Estimated by a model fitted to DFT

compound	functional	remark	result
Sm2O2Se (01-11) (P-3m1) on GaAs (100) (F-43m)	ML-r2SCAN+rVV10	-	work of interfacial separation 0.7 J m-2
Au (111) (Fm-3m) on SiO2 (001) (P43212)	ML-r2SCAN+rVV10	this method failed a lab check: work of separation	work of interfacial separation 1.3 J m-2
TaB (001) (Cmcm) on BaAg2 (112) (Imma)	ML-r2SCAN+rVV10	-	work of interfacial separation 2.2 J m-2
TaS2 (0001) (P63/mmc) on OsP2 (010) (Pnnm)	ML-r2SCAN+rVV10	this method failed a lab check: work of separation	work of interfacial separation 0.9 J m-2
Be(0001) on ZnO(11−20) (wurtzite structure)	ML-r2SCAN+rVV10	this method failed a lab check: a work of adhesion's change between two substrates	work of separation (WoS) 1.8 J m-2
I4/mcm TiSb2(101) on F-43m GaN(110)	ML-r2SCAN+rVV10	this method failed a lab check: work of separation	work of interfacial separation 2.3 J m-2
FeCo (110) (Pm-3m) on NbRu (111) (P4/mmm)	ML-r2SCAN+rVV10	-	work of interfacial separation 4.4 J m-2
Nb2Se3 (10-1) (P21/m) on Mo3B2 (201) (P4/mbm)	ML-r2SCAN+rVV10	-	work of interfacial separation 1.5 J m-2
MgB2 (10-11) (P6/mmm) on HgPo (100) (Fm-3m)	ML-r2SCAN+rVV10	-	work of interfacial separation 1.7 J m-2
Nb (110) (Im-3m) on Ni2Si (101) (Pnma)	ML-r2SCAN+rVV10	-	work of interfacial separation 4.5 J m-2
Pd7Se2 (001) (P21/c) on Pd2B (010) (Pnnm)	ML-r2SCAN+rVV10	-	work of interfacial separation 3.1 J m-2
CuInSe2 (110) (I-42d) on CaMg2N2 (10-11) (P-3m1)	ML-r2SCAN+rVV10	-	work of interfacial separation 0.7 J m-2